compound, symmetry, theory, phonon free energy F_ph(100 K) [meV per atom]
Ba3MgTa2O9, P-3m1, ML-r²SCAN, 55.5